Values estimated by a neural network for known or invented materials (not calculations):

Formula	Theory	Remark	Unrelaxed work of separation [J/m²]
a-Al₂O₃/TiTa interface	ML-DFT (r2SCAN)	a learned potential made the glass	3.7
crystalline Ir3Ag on amorphous HfO2	ML-DFT (r2SCAN)	a learned potential made the glass	1.3